Estimated by a model fitted to DFT

compound  space group  system  functional  remark  result
rutile TiO2  -  H interstitial migration, charge state -1  surrogate HSE06  -  migration barrier 0.7 eV
4H-SiC  P63mc  B on Si's site next to interstitial N  ML-HSE06  -  E_b (positive means attraction) for (B_{Si}-N_{i})^{••} formed from B_{Si}^{×} + N_{i}^{••} 2.97 eV
Cu2O  Pn-3m  Ar migration by the interstitial mechanism, cuprite, charge 0  ML-predicted r²SCAN  -  migration barrier 0.35 eV
zinc blende Si0.5Ge0.5  -  (F_{i}–Cd_{Si}) defect complex, an ordered alloy  surrogate HSE06  -  E_b (positive means attraction) for (Cd_{Si}-F_{i})^{•} formed from Cd_{Si}^{×} + F_{i}^{•} 0.45 eV
c-In2O3  -  (I_{O}–Ga_{O}) defect complex  ML-estimated HSE06  shallow levels aren't counted  (+/0) charge transition level above the VBM 1.97 eV
monoclinic HfO2  P21/c  Mg on Hf's site next to Na on Hf's site  estimated HSE06  -  E_b (positive means attraction) for (Mg_{Hf}-Na_{Hf})′′′ formed from Mg_{Hf}′′ + Na_{Hf}′ 0.52 eV
zircon-type HfSiO4  -  (Sn_{Si}–Ge_{Hf}) defect complex  surrogate HSE06  -  E_b (positive means attraction) for (Ge_{Hf}-Sn_{Si})′′ formed from Ge_{Hf}′′ + Sn_{Si}^{×} 0.53 eV
monoclinic ZrO2  -  (Fe_{i}–Nb_{Zr}) defect complex  ML-estimated HSE06  -  E_b (positive means attraction) for neutral pair from neutral constituents 0.28 eV
Si-I  -  (Cr_{i}–Se_{Si}) defect complex  ML-predicted HSE06  -  E_b (positive means attraction) for Fermi level in the middle of the gap 0.54 eV
cubic Sc2O3  Ia-3  (La_{Sc}–Cl_{O}) defect complex  estimated HSE06  -  E_b (positive means attraction) for (Cl_{O}-La_{Sc})^{×} formed from Cl_{O}^{×} + La_{Sc}^{×} 0.37 eV
α-quartz GeO2  P3121  Se on O's site next to a vacancy of O  ML-HSE06  -  E_b (positive means attraction) for (Se_{O}-V_{O})^{×} formed from Se_{O}^{×} + V_{O}^{×} 0.6 eV
rutile SnO2  P42/mnm  (H_{i}–Si_{Sn}) defect complex  ML-predicted HSE06  shallow levels aren't counted  (2+/+) charge transition level above the VBM 0.01 eV